Machine-learning estimates for materials that may not exist:

Compound & Symmetry & System & Method & Remark & Result \\
\hline
La3Y3Fe3P3N5 & Cmmm & - & ML-r²SCAN & - & bulk modulus 118 GPa \\
amorphous Al0.9Sc0.1O1.5 on monolayer MoS2 & - & - & ML-r2SCAN with hybrid band edges & a learned potential made the glass; this method failed a lab check & conduction band offset of Al$_{0.9}$Sc$_{0.1}$O$_{1.5}$ with respect to MoS$_2$ 2.35 eV \\
Ce4Ti5Ag9C5N9 & Pnc2 & - & ML-r²SCAN & - & bulk modulus 132 GPa \\
AgPt2F5 & Imma & - & ML-HSE & - & optical dielectric constant 3.44 \\
SrFe2O4 & Pnma & - & ML-r²SCAN & without LO-TO splitting & highest-frequency Γ mode without LO–TO splitting 629 cm⁻¹ \\
(SiO$_2$)$_{0.621}$(Al$_2$O$_3$)$_{0.262}$(La$_2$O$_3$)$_{0.117}$ glass & - & - & ML-HSE & a learned potential made the glass & predicted band gap including tail states 5.61 eV \\
HfSnO$_4$ & Pmmm & C$_\text{Sn}$ center & ML-DD-RSH-CAM & further charges may be stable & E(+/0) - E$_{VBM}$ 1.74 eV \\
BaZrS$_3$ & Pnma & Sc$_\text{Ba}$ center & ML-r2SCAN+rVV10 with HSE06 band edges & further charges may be stable & E(+/0) - E$_{VBM}$ 1.83 eV \\